Every entry in this file is a machine-learned estimate of what the listed functional would return, not a calculated or measured result. Some random noise has been added.

Here the work of adhesion (energy per area to part the interface into relaxed surfaces, leaving the impurity where the energy is lower) for the Sb(0001)/NiSi(111) (MnP structure) boundary decorated with 3.5e14 atoms/cm² of Ti (remark: this method has passed no lab check, and failed one on pairs that react) is given by ML-estimated r2SCAN+rVV10 as 2.04 J/m².
ML-estimated r2SCAN puts the segregation energy (minimum dopant energy over interface sites minus its energy within the semiconductor) for the Ta (bcc)/Si(001) heterointerface hosting an interstitial Cr atom (remark: an idealized interface) at about -2.9 eV.
Result for the Mo_i defect at the SiGe3(001) face beneath a layer of amorphous Dy0.6Hf0.4O1.7 (remark: an idealized interface; a learned potential made the glass), ML-estimated r2SCAN level, dopant segregation energy (positive if the dopant prefers the semiconductor interior to every interface site): -1.9 eV.
[ML-estimated r2SCAN] The segregation energy (final minus initial energy as the dopant leaves the semiconductor interior for the best interface site) for the LaIr2/Si(110) heterointerface hosting an extra Mn atom between lattice sites (remark: an idealized interface) is -2.3 eV.
If you need the pairwise binding energy for SiGe (F-43m) containing the Sb-on-Si substitution and the Mn interstitial as nearest neighbours (remark: all defects neutral), ML-estimated HSE06 gives about 0.3 eV.
The work of separation after relaxation that ML-estimated r2SCAN+rVV10 assigns to a film of Au(001) on α-MoB-type WB(112) with F at 1 monolayer coverage at the interface (remark: this method has passed no lab check, and failed one on pairs that react) is 0.51 J/m².
In this work, the neutral binding energy (referenced to the two isolated neutral defects, positive if pairing is favoured) for the P-on-O substitution and an empty O lattice site on neighbouring sites in bixbyite In2O3 at the ML-estimated HSE06 level is 1.7 eV.
Evaluating the relaxed adhesion energy (work per area to split the interface, minimized over which surface keeps the impurity) for a film of NiAl(110) on ζ-Fe2N-type Mo2C(111) with 5.1e14 atoms/cm² of Al at the interface (remark: not checked against measurements) with ML-estimated r2SCAN gives 2.3 J/m².
With ML-estimated HSE06, the binding energy (neutral pair relative to its separate neutral parts, positive if bound) for the 1NN complex of Mg on the Si sublattice with the Sn-on-Si substitution in SiGe, ordered as zinc blende (the real alloy is random) is 0.24 eV.
[ML-estimated r2SCAN] The segregation energy (final minus initial energy as the dopant leaves the semiconductor interior for the best interface site) for an interstitial Hf atom where Re (hcp) meets SiGe(001) (remark: an idealized interface) is -4.4 eV.
System: the nearest-neighbour configuration of vanadium at a site normally held by Si and the B-on-Si substitution in silicon (remark: all defects neutral); functional: ML-estimated HSE06; binding energy: 1.2 eV.
Method: ML-estimated r2SCAN; property: dopant segregation energy (best interface site relative to the semiconductor interior, negative if the interface is preferred); structure: an extra Ni atom between lattice sites at an interface site in the YPt2/Si(110) stack (remark: an idealized interface); value: about -1.2 eV.
Entry for an extra Au atom between lattice sites immediately neighbouring an extra S atom between lattice sites in Si: ML-estimated HSE06 pair binding strength (energy by which the neutral pair lies below its separate neutral constituents) = about 1.08 eV.
System: the Zn2Te2V cluster in Ge (Fd-3m); functional: ML-estimated HSE06; total binding energy (neutral cluster relative to all its separate neutral parts, positive if bound): 6.8 eV.
